Learned estimates of DFT results for possibly hypothetical materials

| Formula | Symmetry | Case | Theory | Result |
|---|---|---|---|---|
| Zr6GaAl | P-6m2 | - | ML-r2SCAN meta-GGA | elastic constant (C11) 161 GPa |
| CaBeSi3O8 | P-1 | - | ML-r2SCAN meta-GGA | elastic constant (C12) 63 GPa |
| Ba2MnO3 | C2/c | evaluated at temperature T = 300 K | ML-r2SCAN+U | median speed (heat carriers) 2.3 km/s |
| Ba5InGa5 | P-6m2 | - | ML-r2SCAN meta-GGA | hydrostatic bulk modulus 30 GPa |